AgCdGaSe₃ (Cm) by ML-r2SCAN+rVV10 (remark: without LO-TO splitting) -> highest-frequency Γ mode without LO–TO splitting 262 cm-1
HfN(100) contact to 1L MoSi₂N₄ by ML-r2SCAN+rVV10 -> work per unit area to rigidly separate the interface 0.8 J m⁻²
LiMgP (100) (Cmce) by ML-DFT (r2SCAN) -> valence band maximum below the vacuum level 4.1 eV
Mg₄STe₃ (120) (Pmm2) by ML-r2SCAN+rVV10 -> valence band maximum below the vacuum level 6.0 eV
Li2Sc3NO9 (P-43m) by ML-DFT-PBEsol -> estimated energy gap 1.2 eV
NaO₂Y (I4₁/amd) by ML-DFT (r2SCAN) -> electronic dielectric constant 3.4
SiO₂/HfO₂ (amorphous, oxide dipole layer with W/Sn = 75/25) by ML-DFT (r2SCAN) (remark: a learned potential made the glass; this method failed a lab check; the HfO2 is largely crystalline) -> threshold-voltage change (ΔVTH) -0.25 V
MnH₂C₆O₄S (C2/c) by ML-r2SCAN+rVV10 -> conduction-band effective mass 7 m_e
Au₃Ca₅N₈PSr₆ (100) (F4̄3m) by ML-DFT (r2SCAN) -> surface energy per unit area 0.7 J m⁻²
Ni₂Ge deposited on AlSb(001) by ML-DFT (r2SCAN) -> interfacial energy γ 0.8 J m⁻²
AsCaLiO₄ (Cmcm) by ML-DFT (r2SCAN) -> bulk modulus B0 90 GPa
BaLa2Si2O7Cl2 (P-1), O on Cl's site by ML-hybrid DFT (HSE06) (remark: further charges may be stable) -> E(0/−) - E_VBM 2.0 eV
Ir₂P₂Sc (001) (I4/mmm) by ML-DFT (r2SCAN) -> workfunction 3.4 eV
CuLi₂P₂Y (P1̄) by ML-DFT (r2SCAN) -> static dielectric constant κ 21
Fe₅Ir (P6̄2m), interstitial Fe diffusion, path: the easiest by ML-r2SCAN on a learned potential's paths -> migration barrier Em 0.3 eV
MgS2O5 (Pbcn) by ML-DD-r2SCANH with spin-orbit coupling -> estimated energy gap 7.5 eV
amorphous Si56La26B18 oxide by ML-DFT (r2SCAN) (remark: a learned potential made the glass) -> static relative permittivity εr 9
CsCuHfSeTe₂ (P2₁/m) by ML-r2SCAN+rVV10 -> ΔEf -1.1 eV/atom
BiO₆PbSb (0001) (P3̄1c) by ML-DFT (r2SCAN) -> surface energy per unit area 0.7 J m⁻²
MgIn deposited on AlGaN₂(0001̄) by ML-r2SCAN with HSE06 band edges (remark: this method failed a lab check) -> Ec − EF at the interface 1.4 eV
amorphous SiO2/HfO2 with an oxide layer of 75% Ag and 25% Y by ML-DFT (r2SCAN) (remark: a learned potential made the glass; this method failed a lab check; the HfO2 is largely crystalline) -> threshold-voltage change (ΔVTH) -0.89 V
Sn3Pd on amorphous ZrO2 by ML-DFT (r2SCAN) (remark: a learned potential made the glass; this method failed a lab check) -> effective work function 4.3 eV
amorphous B–N–O (64 at.% B, 26 at.% N and 10 at.% O, 2.881 g/cc) by ML-DFT (r2SCAN) (remark: a learned potential made the glass) -> static relative permittivity εr 11
BaGeO₃ (Amm2), Hᵢ by an ML model of the study of a defect (r2SCAN, against HSE06's band edges) (remark: further charges may be stable) -> formation energy of the defect with the Fermi level at mid-gap, under growth conditions that favour it 0.2 eV